This document contains no calculations or measurements, only machine-learned estimates of what each named method would give. Some random noise has been added.

[ML-predicted r2SCAN] The interface segregation energy (lowest-energy interface site minus semiconductor bulk site) for ZrAs (relaxed from COD 9008970) on Si(111) with the N_i defect at the interface (remark: an idealized interface) is -1.6 eV.
Our ML-predicted r2SCAN estimate of the segregation energy (minimum dopant energy over interface sites minus its energy within the semiconductor) for an interstitial Mo atom at the SiGe(001) face beneath a layer of Gd (hcp) (remark: an idealized interface) is about -4.7 eV.
Next is Si on a host lattice site at the Os/Ge(111) interface (remark: an idealized interface), where ML-predicted r2SCAN puts the interfacial segregation energy (energy at the preferred interface site, taking the semiconductor interior as zero) at -0.01 eV.
Next is a single S atom replacing Si at the junction of Ti2AlN (MAX phase) and Si(110) (remark: an idealized interface), where ML-predicted r2SCAN puts the interface segregation energy (referenced to the dopant inside the semiconductor, negative if the best interface site attracts it) at about -2.82 eV.
For the Cr_i defect located at the SiGe3(001)/amorphous SiO2 boundary (remark: an idealized interface; a learned potential made the glass), the ML-predicted r2SCAN segregation energy is -2.2 eV.
As for Al occupying one Si site at the buried interface of Ca (fcc)-covered Si(001) (remark: an idealized interface), the minimum segregation energy (interface minus semiconductor interior, at the most favourable site) with ML-predicted r2SCAN comes out at -1.7 eV.
What does ML-predicted r2SCAN give for the segregation energy (dopant energy at the best interface site minus that inside the semiconductor) of the C interstitial located at the Ge(001)/Sc5Si3 (Mn5Si3 type) boundary (remark: an idealized interface)? -3.7 eV.
For interstitial Ta at the buried interface of Ti2Pd (relaxed from COD 1522585)-covered Si(110) (remark: an idealized interface), we find the ML-predicted r2SCAN interfacial segregation energy to be about -2.8 eV.
Within ML-predicted r2SCAN, the segregation energy per dopant atom for an extra Cu atom between lattice sites in the interfacial region of Eu (bcc)/Si(001) (remark: an idealized interface) comes to about -3.7 eV.
[ML-predicted r2SCAN] The interfacial segregation energy (energy at the preferred interface site, taking the semiconductor interior as zero) for interstitial Na located at the Si(110)/NbIr boundary (remark: an idealized interface) is about -1.7 eV.
The entry for one Mg atom in place of a host Si atom at the interface of YB12 on SiGe(110) (remark: an idealized interface) records the ML-predicted r2SCAN dopant segregation energy (best interface site relative to the semiconductor interior, negative if the interface is preferred) as -0.4 eV.
With the ML-predicted r2SCAN functional, the segregation energy per dopant atom for the Ru_i defect where WSi2 meets SiGe(110) (remark: an idealized interface) works out to -1.7 eV.
The value we adopt for the ML-predicted r2SCAN dopant segregation energy (best interface site relative to the semiconductor interior, negative if the interface is preferred) of the Nb5Si3/Ge(001) heterointerface hosting Te occupying one Ge site (remark: an idealized interface) is -2.1 eV.
According to ML-predicted r2SCAN, the interfacial segregation energy for the Bi_Si substitutional defect where CuTe (relaxed from COD 1526237) meets Si(001) (remark: an idealized interface) equals -1.6 eV.
ML-predicted r2SCAN | the ScRu (relaxed from COD 1523180)/Si(111) interface with N on the Si sublattice (remark: an idealized interface) | segregation energy (negative when the best interface site is more stable than a site inside the semiconductor) | -2.9 eV
We consider a single N interstitial at the amorphous B0.9Hf0.1O1.55/Si(001) interface (remark: an idealized interface; a learned potential made the glass), for which the ML-predicted r2SCAN best-site segregation energy is -1.6 eV.
Checked the ML-predicted r2SCAN segregation energy for the V3Si/SiGe(110) heterointerface hosting the H_i defect (remark: an idealized interface) and got about -1.05 eV.
When a single W interstitial at the junction of RuB2 and Ge(001) (remark: an idealized interface) is treated with ML-predicted r2SCAN, the segregation energy (best interface site versus semiconductor bulk, negative values favour pile-up) is -3.4 eV.
